Estimated by a model fitted to DFT

Crystal  Symmetry  System  Functional  Remark  Result
crystalline InGaZnO4, with Ga and Zn ordered in rows  -  Na on Ga's site next to a vacancy of In  surrogate HSE06  -  binding energy with pair and constituents neutral 1.65 eV
monoclinic Ga2O3  -  complex of substitutional In on the Ga sublattice and O on the Ga site  estimated HSE06  -  binding energy of the pair in charge state +1 0.25 eV
alpha-quartz GeO2  P3121  Li_Ge substitutional defect adjacent to one Cu atom in an interstitial position  surrogate HSE06  -  binding energy (positive if they attract) (Li_Ge(-2) + Cu_i(+1) → Li_Ge–Cu_i(-1)) 3.38 eV
germanium  -  aluminum in place of one germanium atom next to strontium at a germanium site  ML-estimated HSE06  shallow levels aren't counted  distance of the 0/-1 level below the conduction band 0.49 eV
2H-AlN  -  complex of a Ni_Al substitution and Sc substituting for Al  ML-predicted HSE06  -  pair binding energy for a Fermi level at the valence band's top 0.07 eV
HfO2  Pca21  nearest-neighbor pair of an O_i interstitial and a Be_i interstitial  ML-predicted HSE06  -  binding energy (positive if they attract) (Be_i(0) + O_i(-2) → Be_i–O_i(-2)) 0.48 eV
4H-SiC  P63mc  nearest-neighbour configuration of Cd occupying one C site and La occupying one C site  ML-HSE06  shallow levels aren't counted  E(-1/-2) − E_VBM 2.43 eV
silicon  -  nearest-neighbor pair of interstitial Mn and Ag on the Si site  ML-predicted HSE06  shallow levels aren't counted  transition level above valence band (+1/0) 0.33 eV
2H-MoS2  -  Ca_Mo-Se_S complex  ML-HSE06  -  complex binding energy, Ca_Mo(0) + Se_S(0) → Ca_Mo–Se_S(0) 0.24 eV
2H-WSe2  -  Nb at a W site beside Mo replacing a W atom  ML-estimated HSE06  -  pair binding energy at total charge -1 -0.17 eV
YF3  -  Zr atom at an interstitial site carrying total charge +4, orthorhombic  ML-HSE06  -  migration barrier 2.32 eV
α-Al2O3  R-3c  Li on Al's site next to Ti on Al's site  surrogate HSE06  -  association energy for Li_Al(-2) + Ti_Al(-1) → Li_Al–Ti_Al(-3) -0.91 eV
hafnon, HfSiO4  -  Mn on the Hf site paired with an O interstitial  ML-estimated HSE06  shallow levels aren't counted  -2/-3 ionization level above the VBM 3.71 eV
hexagonal GaN  -  P on Ga's site next to S on N's site  ML-estimated HSE06  shallow levels aren't counted  ε(+3/+1) − E_V 1.91 eV
fcc Au  -  Nb_Au bound to a nearest-neighbour Au vacancy  estimated r2SCAN  -  migration barrier 0.97 eV
quartz (SiO2)  P3221  extra O atom between lattice sites with the Zn_Si substitutional defect as its nearest neighbour  ML-estimated HSE06  -  energy released by the reaction Zn_Si(-2) + O_i(-2) → Zn_Si–O_i(-4) -2.33 eV
bixbyite Sc2O3  -  Mg substituting for Sc next to Te substituting for O  ML-predicted HSE06  shallow levels aren't counted  +3/+1 level relative to the VBM 1.39 eV
zinc-blende GaAs  -  nearest-neighbor pair of a Ga vacancy and As at a Ga site  estimated HSE06  -  binding energy (positive if they attract) (between neutral defects) 1.97 eV
monoclinic ZrO2  -  I on O's site next to a vacancy of Zr  ML-predicted HSE06  -  binding energy (positive if they attract) (Fermi level at the host's own trapped hole's level) 2.56 eV
GaP  F-43m  N_P bound to a nearest-neighbour P vacancy with charge +1, zinc-blende  surrogate HSE06  -  activation energy for migration 2.83 eV
beta-Si3N4  P63/m  Hf on Si's site next to Sr on Si's site  ML-estimated HSE06  shallow levels aren't counted  +1/0 level, VBM-referenced 0.49 eV
SiGe  F-43m  migration of interstitial Pd, ordered zinc-blende, charge +1  surrogate HSE06  -  energy barrier for diffusion (excluding formation) 0.34 eV
h-BN  P63/mmc  C on B's site next to Li on B's site  ML-estimated HSE06  shallow levels aren't counted  E(0/-1) − E_VBM 1.79 eV
zircon, ZrSiO4  -  nearest-neighbor pair of niobium in place of one zirconium atom and an Al_Si substitution  ML-predicted HSE06  shallow levels aren't counted  transition level above valence band (-1/-2) 5.96 eV
Hf0.5Zr0.5O2 in hafnia's polar orthorhombic form, with Hf and Zr in alternate (001) planes  -  Ta_Hf substitution paired with an extra, interstitial Li atom  ML-estimated HSE06  -  binding energy when E_F lies at the conduction band's bottom 0.67 eV
In2O3  Ia-3  N_int carrying total charge +1, bixbyite  ML-predicted HSE06  -  migration barrier 2.01 eV
wurtzite BeO  -  nearest-neighbor pair of interstitial K and a Ge_Be substitution  estimated HSE06  -  binding energy evaluated at the conduction band's bottom 2.08 eV
zinc-blende BAs  -  La on B's site next to Na on B's site  surrogate HSE06  -  binding energy (positive if they attract) (La_B(0) + Na_B(0) + h⁺ → La_B–Na_B(+1)) 0.79 eV
MgO  Fm-3m  Fe_Mg substitutional defect paired with a single Sc atom replacing Mg at nearest-neighbour distance  surrogate HSE06  shallow levels aren't counted  transition level below conduction band (0/-1) 0.21 eV
rutile SnO2  -  Si replacing an O atom beside P on the Sn site  estimated HSE06  -  association energy for P_Sn(+1) + Si_O(-1) → P_Sn–Si_O(0) 1.74 eV